1. triclinic C12H12N2Te2 (P-1): ML-r²SCAN+rVV10 shifted to the HSE06 gap refractive index n (λ = 589 nm) 2.28
2. monoclinic Cl5 H1 Rb6 (C2/m): ML-r²SCAN shifted to the HSE06 gap refractive index n (λ = 589 nm) 1.55
3. monoclinic H9 Mo2 O8 Sn5 Yb1 (C2): ML-r²SCAN shifted to the HSE06 gap refractive index n (λ = 589 nm) 2.39
4. monoclinic Cs2 Eu1 K1 O8 V2 (Pm): ML-r²SCAN shifted to the HSE06 gap refractive index n (λ = 589 nm) 1.81
5. orthorhombic In4 N2 Se3 (Pnma): ML-r²SCAN shifted to the HSE06 gap refractive index n (λ = 589 nm) 2.98
6. monoclinic Mg2 Se12 Si3 Te2 Zn6 (Pc): ML-r²SCAN shifted to the HSE06 gap refractive index n (λ = 589 nm) 2.62
7. tetragonal Ba4 Ge3 O10 (I4/mmm): ML-r²SCAN shifted to the HSE06 gap refractive index n (λ = 589 nm) 2.09
8. potassium electro-sodalite (K4Al3Si3O12): ML-r²SCAN shifted to the HSE06 gap refractive index n (λ = 589 nm) 1.49
9. C11H12ClO4Cr (P-1): ML-r²SCAN+rVV10 shifted to the HSE06 gap refractive index n (λ = 589 nm) 1.87
10. hexagonal Cr2 H9 Rb3 (P63/mmc): ML-r²SCAN shifted to the HSE06 gap refractive index n (λ = 589 nm) 1.73
11. monoclinic Na4 Np1 S4 (C2/m): ML-r²SCAN+rVV10 shifted to the HSE06 gap refractive index n (λ = 589 nm) 2.13
12. rhombohedral Cr1 K1 Se2 (R-3m): ML-r²SCAN shifted to the HSE06 gap refractive index n (λ = 589 nm) 3.18
13. tetragonal Cl5 K2 Ni1 (I4mm): ML-r²SCAN+U+rVV10 shifted to the HSE06 gap refractive index n (λ = 589 nm) 1.38
14. monoclinic Cl8 Hg2 K2 Pt1 (C2/m): ML-r²SCAN+rVV10 shifted to the HSE06 gap refractive index n (λ = 589 nm) 1.90
15. monoclinic I3 Sb1 Zn3 (Pm): ML-r²SCAN+rVV10 shifted to the HSE06 gap refractive index n (λ = 589 nm) 2.66
16. Na2KLaBr6 (R3): ML-r²SCAN+rVV10 shifted to the HSE06 gap refractive index n (λ = 589 nm) 1.71
17. orthorhombic F6 Li1 Ni1 Tl1 (Imma): ML-r²SCAN+U shifted to the HSE06 gap refractive index n (λ = 589 nm) 1.59
18. orthorhombic As6 Ba1 N8 O6 Pb2 (Amm2): ML-r²SCAN shifted to the HSE06 gap+SOC refractive index n (λ = 589 nm) 2.20
19. orthorhombic Ba2 Hg1 P2 (Ibam): ML-r²SCAN+rVV10 shifted to the HSE06 gap refractive index n (λ = 589 nm) 3.81
20. rhombohedral In1 S6 Sr3 Y1 (R-3c): ML-r²SCAN+rVV10 shifted to the HSE06 gap refractive index n (λ = 589 nm) 2.42
21. K2LiZn2Ge2As8Au (P-3m1): ML-r²SCAN+rVV10 shifted to the HSE06 gap refractive index n (λ = 589 nm) 3.84
22. TiBePtI6F2 (P3): ML-r²SCAN+rVV10 shifted to the HSE06 gap refractive index n (λ = 589 nm) 2.69
23. rhombohedral Mo1 O6 Tl6 (R-3): ML-r²SCAN shifted to the HSE06 gap refractive index n (λ = 589 nm) 3.04
24. hexagonal Br1 Cl3 Co1 Li1 (P63/mmc): ML-r²SCAN+U+rVV10 shifted to the HSE06 gap refractive index n (λ = 589 nm) 2.21